The numbers that follow are not calculations or measurements: all are machine-learned estimates of what the specified method would give. Some random noise has been added.

With exchange and correlation described by ML-predicted HSE06, the binding energy (positive if they attract) (between neutral defects) for the V_Ce-In_Ce complex in ceria (ceric oxide) (Fm3̄m) is -0.7 eV.
Here the pair binding energy (neutral defects, energy cost of separating the pair) for Sb on a lattice site complexed with a Nb interstitial defect in α-germanium is given by ML-predicted HSE06 as about 0.5 eV.
Note on the Pt (111)/rock salt-structured VN (001) interface with F at a dose of 6.5e14 cm^-2 (remark: this method has passed no lab check, and failed one on pairs that react): interfacial work of separation (both surfaces relaxed, impurity retained by the one that binds it more strongly) with ML-predicted r2SCAN+rVV10 is about 0.70 J m-2.
For a system consisting of a nearest-neighbor Mg(Sr)–Fe(i) pair in tetragonal strontium titanate (I4/mcm, tetragonal), the ML-predicted HSE06 binding energy of the complex for neutral pair from neutral constituents (energy cost of separating the pair) is 1.89 eV.
The relaxed film-substrate work of separation for the interface between Ca (111) and aluminium diboride-structured ScB2 (10-11) containing 1 ML of Cl (remark: not checked against measurements), according to ML-predicted r2SCAN, is 1.2 J m-2.
Turning to Pt on Al's site next to interstitial Ni in wurtzite AlN (P63mc), the ML-predicted HSE06 binding energy for neutral pair from neutral constituents (energy cost of separating the pair) amounts to 2.8 eV.
For Mo on Si's site next to interstitial B in diamond cubic Si (Fd-3m), we find the ML-predicted HSE06 binding energy (positive if they attract) (between neutral defects) to be 2.5 eV.
Based on ML-predicted HSE06, the binding energy (positive if they attract) (between neutral defects) for the Ni_Si–V_Si complex in Si-I is estimated at 2.13 eV.
